Machine-learning estimates, not calculations

- film of PdCoO2(01-15) (R-3m) on KYS2(0001) (R-3m): estimated r2SCAN+rVV10 (remark: this method failed a lab check: work of separation) work of separation 0.76 J/m²
- film of NbO(110) (Pm-3m) on KDyS2(10-14) (R-3m): estimated r2SCAN+rVV10 (remark: this method failed a lab check: work of separation) work of separation 1.26 J/m²
- Pm-3m AuZn(110) on Fm-3m PbTe(110): estimated r2SCAN+rVV10 (remark: this method failed a lab check: work of separation) work of separation 1.03 J/m²
- film of Bi4Te3(10-14) (R-3m) on MgCO3(10-14) (R-3c): estimated r2SCAN+rVV10 work of separation 0.3 J/m²
- film of Ta2Ni(211) (I4/mcm) on Ti(0001) (P6_3/mmc): estimated r2SCAN+rVV10 work of separation 4.81 J/m²
- film of Mn3Ga(001) (I4/mmm) on ZrSi2(001) (Cmcm): estimated r2SCAN+rVV10 work of separation 3.21 J/m²
- R-3m Bi3Se4(0001) on Pnma NdRhO3(011): estimated r2SCAN+rVV10 (remark: this method failed a lab check: work of separation) work of separation 1.25 J/m²
- Pm-3m ScPt3(110) on Cmcm YGe(010): estimated r2SCAN+rVV10 work of separation 4.12 J/m²
- film of TiSe(10-10) (P6_3/mmc) on Co2MnAl(111) (Fm-3m): estimated r2SCAN+rVV10 work of separation 2.72 J/m²
- film of HoHg(100) (Pm-3m) on BaTiO3(100) (Amm2): estimated r2SCAN+rVV10 (remark: this method failed a lab check: work of separation) work of separation 2.77 J/m²
- P63/mcm Y5Ge3(0001) on P6/mmm YCo5(0001): estimated r2SCAN+rVV10 work of separation 3.78 J/m²
- Ta(110) on BN(0001) (layered boron nitride structure): estimated r2SCAN+rVV10 (remark: this method failed its lab check) work of separation 0.43 J/m²
- Pnnm CuSe2(010) on Fd-3m MgIn2S4(100): estimated r2SCAN+rVV10 (remark: this method failed a lab check: work of separation) work of separation 0.25 J/m²
- film of PaN(111) (Fm-3m) on ZnSiO3(100) (C2/c): estimated r2SCAN+rVV10 (remark: this method failed a lab check: work of separation) work of separation 2.4 J/m²
- Fm-3m MgSe(100) on R-3 BiI3(0001): estimated r2SCAN+rVV10 work of separation 0.24 J/m²
- film of Ti2C(111) (Fd-3m) on Ti2N(110) (P4_2/mnm): estimated r2SCAN+rVV10 work of separation 4.21 J/m²
- Ta(110) on a PdCoO2(01−12) substrate: estimated r2SCAN+rVV10 (remark: this method has passed no lab check, and failed one on pairs that react) work of separation 3.93 J/m²
- Sc(0001) on a LiAlO2(100) substrate: estimated r2SCAN+rVV10 (remark: this method failed a lab check: a work of adhesion's change between two substrates) work of separation 1.04 J/m²
- film of VH2(110) (Fm-3m) on Sr2GeSe4(100) (Ama2): estimated r2SCAN+rVV10 (remark: this method failed a lab check: work of separation) work of separation 0.79 J/m²
- film of V3Sn(100) (Pm-3n) on NbSb2(001) (C2/m): estimated r2SCAN+rVV10 work of separation 3.29 J/m²
- film of TbZn(110) (Pm-3m) on MgS(100) (Fm-3m): estimated r2SCAN+rVV10 (remark: this method failed a lab check: work of separation) work of separation 1 J/m²
- P-4m2 InGaAs2(100) [zincblende (110)] on Fm-3m KBr(110): estimated r2SCAN+rVV10 work of separation 0.26 J/m²
- Pm-3m Ni3Si(111) on P-3m1 CaMg2Sb2(0001): estimated r2SCAN+rVV10 (remark: this method failed a lab check: work of separation) work of separation 1.81 J/m²
- film of NbGe2(0001) (P6_222) on CoGa3(111) (P4_2/mnm): estimated r2SCAN+rVV10 work of separation 2.43 J/m²